Mg2GeSiAs4 (I-4), neutral Mg vacancy, Mg-rich
functional: ML-r2SCAN
defect formation energy: 3.63 eV

ordered Mg$_{0.8}$Zn$_{0.2}$Te (R3m, #160), neutral Zn vacancy defect (v$_{Zn}$), Zn-rich regime
functional: ML-r2SCAN+rVV10
defect formation energy: 3.16 eV

Hf$_2$V$_5$Ni$_3$ intermetallic (Pmma, #51), neutral Ni vacancy defect (Va$_{Ni}$), Ni-rich regime
functional: ML-r2SCAN
defect formation energy: 2.31 eV

scandium iron oxide Sc$_3$FeO$_6$ (P1, #1), neutral O vacancy defect (v$_{O}$), O-rich regime
functional: ML-r2SCAN
defect formation energy: 4.87 eV

MnCo4Ga3 (Fmm2), neutral Ga vacancy, Ga-rich
functional: ML-r2SCAN
defect formation energy: 1.64 eV

magnesium scandium zirconium nitride MgScZrN$_3$ (Cmcm, #63), neutral Zr vacancy defect (v$_{Zr}$), Zr-rich regime
functional: ML-r2SCAN
defect formation energy: 9.86 eV

ZrGeO$_4$ (Cmmm, #65), neutral O vacancy defect (v$_{O}$), O-rich regime
functional: ML-HSE06
defect formation energy: 4.81 eV

Rb5Ba5Sb6 (P4/nbm), neutral Ba vacancy, Ba-rich
functional: ML-r2SCAN+rVV10
defect formation energy: 3.44 eV

Zn3CaSeS3 (Cm), neutral Se vacancy, Se-rich
functional: ML-r2SCAN
defect formation energy: 3.69 eV

sodium yttrium carbide NaYC$_3$ (Pmmn, #59), neutral Y vacancy defect (v$_{Y}$), Y-rich regime
functional: ML-r2SCAN
defect formation energy: 4.48 eV

sodium titanium antimonide Na$_8$TiSb$_4$ (Fd$\bar{3}$m, #227), neutral Sb vacancy defect (v$_{Sb}$), Sb-rich regime
functional: ML-r2SCAN
defect formation energy: 3.25 eV

uranium titanium niobium silicide U$_3$TiNb$_{16}$Si$_4$ (P6/mmm, #191), neutral Si vacancy defect (v$_{Si}$), Si-rich regime
functional: ML-r2SCAN
defect formation energy: 3.94 eV